Properties predicted by machine learning for possibly hypothetical materials:

- hexagonal Y3Pt2In3 in P-62m: ML-r²SCAN F_vib including zero-point energy at 100 K 12.9 meV per atom
- rhombohedral NaScTeS in R3m: ML-r2SCAN+rVV10 shifted to the HSE06 gap real part of the refractive index at 589 nm with the electric field perpendicular to c 3.32
- tetragonal SrMgPd5P2 in P4/mmm: ML-r²SCAN elastic constant C12 73 GPa
- orthorhombic Y2ScIn2 in Immm: ML-r²SCAN imaginary part of the dielectric constant due to interband transitions at 0.75 eV 36.4
- Mg2CoSbN in P4/mmm: ML-r²SCAN density of states at the Fermi energy including spin-orbit interaction 0.294 per eV per atom
- orthorhombic GaP2 in Cmce: ML-r²SCAN effective mass of holes in the c direction 0.69 m_e
- monoclinic TlInF4 in C2/c: ML-HSE index of refraction 1.67
- AgPOH4 in P21/c: ML-r²SCAN estimated dE_g^dir/d ln V 0.24 eV
- rhombohedral KSr3NbO6 in R-3c: ML-r2SCAN shifted to the HSE06 gap Abbe no. 31.2
- monoclinic Mn6N in C2/m: ML-r²SCAN bulk resistivity times mean free path along the axis where the product is largest 29.0 ×10⁻¹⁶ Ω m²
- rhombohedral SrLa2Ag2Al7 in R-3m: ML-r²SCAN magnetic moment 0.000 μ_B/atom
- cubic Sr12Bi4PN3 in Pn-3m: ML-HSE bandgap calculated with spin–orbit coupling (SOC) 0.49 eV